Surrogate-model predictions

When the nearest-neighbour configuration of Lu occupying one Hf site and substitutional In on the Hf site in HfO2 (Pca21) is calculated with ML-estimated HSE06 (remark: shallow levels aren't counted), the transition level for 0/-2 relative to the VBM is 1.07 eV. When interstitial gold diffusion in SiC (F-43m) (3C, charge -1) is calculated with ML-estimated r2SCAN, the migration barrier is 1.96 eV. We ran surrogate HSE06 on the 1NN complex of an empty Al lattice site with an extra Li atom between lattice sites in θ-Al2O3 (remark: shallow levels aren't counted) and found that its energy of the +1/0 transition above the valence band top is 0.39 eV. When vacancy-mediated vanadium diffusion on the C sublattice in diamond-cubic C (No. 227) (+1 charge state) is calculated with surrogate DFT-r2SCAN, the migration barrier is 8.21 eV.